Estimates, from a fitted model

ML-estimated forbidden gap [eV]
Cd0.25Mg0.75F2 = 9.1
Fe0.96Ga0.04Mn1.9O4 = 1.7
orthorhombic Mn2Ba3O7 [Cmc21, orthorhombic] = 1.6
PbErClO2 = 3.7
NaScS2O6 = 5.7
BiCuSeCl2 = 1.2
Sc2Cd2O5 = 3.7
YSmO3 = 5.4
Pb3Mn0.4Ni0.6Nb2S9 = 1.0
Fe2NdO4 = 0.63
Li0.008Ag0.192In2Te2Se [R-3m] = 1.0
V2O2.25Se0.75 = 0.45
Ag2ZnSi2Se6 = 2.4
YKSe2 = 3.3
Au1.6Ga0.4O3 = 1.9
ZrAgRbSe3 = 1.2
Al0.7Y0.3N = 4.1
Bi0.76Dy0.24VO4 = 2.6
FePH2O5 = 2.7
orthorhombic BaRbPSe4 [Pnma, orthorhombic] = 2.8
Co4MgO8Zn = 2.0
AgLaSrB2S6 = 2.7
AgBi6S6.75Se2.25 = 0.76
Al0.77In0.23As0.67Sb0.33 = 1.6
Ce0.04La0.96YTe3 = 0.73
cubic Cu1.4Ba0.6O [Pn-3m, cubic] = 2.5
Fe6Cd11Te6Se14 = 1.1
K1.02Sr0.998Ce0.001PO3.981 = 7.7
Hg3Ga0.03In1.97S6 = 1.9
Co0.015S3Sb1.985 = 1.7
TlNdS2 = 2.1
SrCdSiSe1.6S2.4 = 3.2